Rough figures, taken from calculations and perturbed at random

## GeO2 (P42/mnm), Pd migration by the interstitial mechanism, rutile, charge 0
approximate HSE06 results
migration barrier (along [0 0 1]): 0.3 eV

## diamond cubic Si, Ga substituting for Si immediately neighbouring one C atom in place of a host Si atom
approximate HSE06 results
complex binding energy with E_F at mid-gap: 0.33 eV

## θ-Al2O3, Hf substituting for Al paired with an Al vacancy
approximate HSE06 results
remark: v_Al(-3) may not be converged
pair binding energy at total charge -2: 1.62 eV

## LiTaO3 (R3c), carbon migration by the interstitial mechanism, rhombohedral, charge +4
approximate r2SCAN results
remark: In r2SCAN a form with the displaced host atom further from the guest, or the host further rearranged, lies up to 0.2 eV below the lowest compact form
migration energy (in all three dimensions): 2.16 eV

## zinc-blende SiGe, nearest-neighbor pair of an oxygen interstitial and carbon on the silicon site, an ordered alloy
approximate HSE06 results
remark: C_Si–O_i(0) can rearrange into a lower defect; C_Si(0) can rearrange into a lower defect
binding energy (positive if they attract) (Fermi level at the conduction band's bottom): 0.56 eV

## rhombohedral LaAlO3 (R-3c), vacancy of Al next to a vacancy of O
approximate HSE06 results
binding energy with pair and constituents neutral: 7.11 eV

## m-HfO2, O_i defect adjacent to one Nb atom in place of a host Hf atom
approximate HSE06 results
transition level above valence band (-1/-2): 4.5 eV

## tetragonal SrTiO3, 1NN complex of Na at a site normally held by Sr with substitutional Sc on the Ti site
approximate HSE06 results
remark: sensitive to the host's soft mode; the perfect host can distort, which the reference lacks; the host may rearrange around Na_Sr–Sc_Ti(0)
neutral complex dissociation energy: 1.01 eV